Estimates, from a fitted model

# ML-estimated elastic constant C44 [gigapascals]; ML-estimated atomic volume Ω [Å³]; ML-estimated Young modulus [gigapascals]; ML-estimated formation enthalpy [eV/atom]
K₂MgTeS: 9.1, 32.0, 28, -1.4
ErOF: 68, 12.77, 190, -4.2
HoMn₂B₂C: 97, 10.90, 260, -0.51
Cd0.93Zn0.07O: 48.8, 12.95, 120, -1.4
Rh₀.₉₂Pd₀.₀₈: 160, 13.86, 330, 0.02
Pt0.86Rh0.14: 88, 14.90, 190, 0.01
Y₂Hf₃H₁₈: 42.2, 8.35, 130, -0.42
Fe₀.₉₉Zn₀.₀₁SiO₃: 63, 10.96, 130, -2.5
In₇Mo₃: 56, 20.7, 140, 0.02
Na3Al6SbSe12: 13.9, 26.1, 32, -1.1
Ba₆Ga₅N₉: 31.4, 17.82, 90, -0.74
Ti₃Sb₆.₁₂Te₀.₈₈: 49.1, 22.6, 130, -0.50
Fm-3m Mg4Cu: 27.6, 20.1, 64, -0.03
Cs₀.₇₅Rb₀.₂₅Br: 7.3, 39.7, 21, -2.1
PdSiF₆: 40.5, 12.08, 67, -2.7
Pt₃Al₉VSi₅: 66, 15.52, 170, -0.51